Estimates from a network trained on simulations for real and hypothetical materials (not first-principles results).

trigonal AgTa₂₈W₂Zn (space group No. 164); ML-r²SCAN; ratio of absorption cross-section to particle volume for a small sphere suspended in water at wavelengths of 400 to 700 nm: 15.3 μm²/μm³
orthorhombic BeC₄Na₂O₈ (space group No. 62), 300 K; ML-r²SCAN; thermal diffusivity α (lattice only): 0.72 mm²/s
tetragonal MgPd₃Sb₄Sr₂ (space group No. 115); ML-r²SCAN; Pugh's ductility index (B/G): 3.08
monoclinic Cr₃Mg₂Se₈Y (space group No. 4), 300 K; ML-r²SCAN; median phonon group velocity (heat-carrying modes): 2.27 km/s
orthorhombic Ag₄Ba₃Bi₄(121) (space group No. 71); ML-r²SCAN+rVV10; average surface stress (fxx + fyy)/2 (positive in tension): 0.60 N/m
tetragonal AlFe₇Rh₂ (space group No. 123); ML-r²SCAN; energy by which FM order is favored over the best competing order: 73 meV per magnetic atom
orthorhombic HfTe₄TiZr₂ (space group No. 44); ML-r²SCAN; Im ε_inter at ħω = 1 eV: 29.3
hexagonal AlInMg₃PtY₃ (space group No. 174); ML-r²SCAN; reflectance at 650 nm: 61.2 %